Machine-learning estimates, not calculations

[ML-estimated r²SCAN+rVV10] P4/mmm CoPt(101) on R-3m RbLaS2(10-14) (remark: this method failed a lab check: work of separation): interface separation energy = 1.15 J/m²
[ML-estimated r²SCAN+rVV10] Pm-3n V3Si(110) on Pnma NdScO3(100) (remark: this method failed a lab check: work of separation): interface separation energy = 2.56 J/m²
[ML-estimated r²SCAN+rVV10] P4/mbm Mo3B2(100) on Pm-3m CsBr(100) (remark: this method failed a lab check: work of separation): interface separation energy = 0.93 J/m²
[ML-estimated r²SCAN+rVV10] InSe(0001) (P6_3/mmc)/NiO(100) stack: interface separation energy = 0.56 J/m²
[ML-estimated r²SCAN+rVV10] P6/mmm NdGa2(10-12) on P63/mmc Zr(0001): interface separation energy = 2.81 J/m²
[ML-estimated r²SCAN+rVV10] FeNi3(111)/As(0001) stack: interface separation energy = 1.86 J/m²
[ML-estimated r²SCAN+rVV10] P-62m Pd2Si(11-21) on Fd-3m LaRh2(111): interface separation energy = 3 J/m²
[ML-estimated r²SCAN+rVV10] cubic C(111)/rhombohedral Ga2O3(0001) stack: interface separation energy = 1.74 J/m²